Approximate values: calculated results with some random noise added.

The approximate r2SCAN (VASP, unrelaxed) prediction for the segregation energy from the bulk of Sn for Si in plane 1 (site 1, with 3 Ti, 2 Ge and 1 Si as neighbours) at a contact of amorphous Ti0.62(Si,Ge)0.38 on Si0.5Ge0.5, sample 3 is -0.70 eV.
If approximate r²SCAN is used for the N$_{O}$–Ca$_{Hf}$ pair in monoclinic HfO$_{2}$, the resulting lowest energy found relative to the nearest pair (charge -3, 4.92 Å apart) is about -0.4 eV.
The short answer is that the approximate r²SCAN energy relative to the main interface site (as an interstitial, in the interface) for an interstitial oxygen impurity at the film-substrate interface of GaAs on Ge(001) (incorporated dose: 1.55x10^14 at/cm2) (remark: a nearly equal site gives another shift) is about 0.0 eV.
Question: For Zn in Cu at 650 K, what is the free energy of segregation to grain boundaries in approximate r²SCAN? Answer: about 0.19 eV.
Approximate PBE0 | the V$_{O}$–Sr$_{Hf}$ pair in ordered Hf$_{0.5}$Zr$_{0.5}$O$_{2}$ (No. 7, chemically ordered alloy) | transition level above valence band (-1/-2) | 5.08 eV
The valence offset (film less substrate) obtained with approximate r2SCAN+rVV10 with HSE06 band edges for cubic CdS(110) on trigonal TiS$_{2}$(0001) is -1.08 eV.
In the case of the V$_{O}$–N$_{O}$ pair in cubic Y$_{2}$O$_{3}$, the transition level above valence band (-1/-2) from approximate HSE06 is about 5.7 eV.
For V$_{Ga}$-mediated Al$_{Ga}$ diffusion in zincblende GaP (-3 charge state), approximate r²SCAN gives the migration barrier (in all three dimensions) as about 1.9 eV.
For the transition level above valence band (+1/0) of the Zn$_{Ga}$–Sn$_{Ga}$ pair in InGaZnO$_{4}$ (No. 10, chemically ordered alloy), approximate r²SCAN yields -0.31 eV.
